At the ML-r2SCAN meta-GGA level, amorphous SiO2/HfO2 with an oxide layer of 50% Ti and 50% Ca, at 3.6×10¹⁴ cations/cm² (remark: a learned potential made the glass; this method failed a lab check; the HfO2 is largely crystalline) shows a V_th shift of -0.444 V.